Properties predicted by machine learning for real and hypothetical materials (not simulated directly).

| Compound | Space group | Method | Remark | Result |
|---|---|---|---|---|
| Zr2Rh on Si(111), with segregated Ag | - | ML-r2SCAN | - | interface energy -0.20 J/m² |
| CuCa$_3$Ge$_4$O$_{12}$ | P2$_1$/m | ML-r2SCANh | - | electronic permittivity 3.19 |
| a-SiO$_2$/a-HfO$_2$ (oxide layer: 75% Nb + 25% V) | - | ML-r2SCAN | a learned potential made the glass; this method failed a lab check; the HfO2 is largely crystalline | threshold shift -0.276 V |
| V$_2$SrO$_6$ | I4/mmm | ML-HSE06 | - | estimated band gap 1.69 eV |